Approximate values: calculated results with some random noise added.

Checked the approximate r2SCAN (Ansatz, unrelaxed) change in electron barrier height (ΔΦ<sub>B</sub>,n) for the P_Si defect coordinated to 1 Ge and 3 Si at site 1 in plane 4 of Si<sub>0.5</sub>Ge<sub>0.5</sub>/a-Ti<sub>0.50</sub>(Si,Ge)0.50 junction sample 2 and got about -0.53 eV.
Property: Schottky barrier to the conduction band; system: the interface between PdCu<sub>3</sub> and Ge(100) (remark: this method failed its lab check); approximate r2SCAN with HSE06 band edges value: about 0.56 eV.
For reference, the approximate HSE06 binding energy of the complex (neutral pair from neutral constituents, energy cost of separating the pair) for a Ge–Al defect pair (Ge<sub>Ga</sub>–Al<sub>Ga</sub>) in β-Ga<sub>2</sub>O<sub>3</sub> (#12) is about -0.6 eV.
If you need the partitioning energy (bulk Si<sub>0.75</sub>Ge<sub>0.25</sub> minus bulk Si) for As incorporated on Ge or Si sites at the boundary between the Si<sub>0.75</sub>Ge<sub>0.25</sub> layer and the underlying Si(001) (1.69×10¹⁴ cm⁻²) (remark: the alloy is an ordered stand-in), approximate r²SCAN gives -0.01 eV.
Based on approximate HSE06, the metastable (0/-1) CTL below the CBM for a vacancy of O next to a vacancy of Si in HfSiO4 (I41/amd) (remark: v_O–v_Si can rearrange into a lower defect) is estimated at about 4.26 eV.
Approximate r2SCAN+rVV10 with HSE06 band edges Schottky barrier to the conduction band for Si<sub>2</sub>CN<sub>4</sub>(100) contacted by TiGe<sub>2</sub>(010) (remark: this method failed a lab check: a barrier's change between two metals on one substrate): 2.40 eV.
We consider the GaP/Si(001) interface containing Na interstitials (1.69×10¹⁴ cm⁻²), for which the approximate HSE06 partitioning energy (bulk GaP minus bulk Si) is 0.19 eV.
Our approximate r²SCAN estimate of the monovacancy formation energy for diffusion of the Si<sub>Nb</sub>-v<sub>Nb</sub> complex in Nb is about 2.5 eV.
Result for the gallium dopant replacing silicon at film site 5, next to 6 Ti and 3 Si atoms, in sample 2 of an amorphous Ti<sub>0.50</sub>Si<sub>0.50</sub> contact to silicon, approximate r2SCAN (VASP, unrelaxed, k points: 2) level, impurity segregation energy from the bulk: -0.32 eV.
The table lists the approximate r²SCAN monovacancy formation energy for diffusion of the Ru<sub>Ti</sub>-v<sub>Ti</sub> complex in hcp Ti as 2.71 eV.
For the Bi<sub>2</sub>O<sub>2</sub>Se(101)/CuScO<sub>2</sub>(10-10) heterojunction, the hole barrier from the film into the substrate expected from approximate r2SCAN+rVV10 with HSE06 band edges is about 0.38 eV.
According to approximate HSE06, the migration barrier E<sub>m</sub> in the [0 0 1] direction for vanadium migration by the interstitial mechanism in Al2O3 (R-3c, corundum, charge +2, unpaired electrons: 3) equals 3.02 eV.
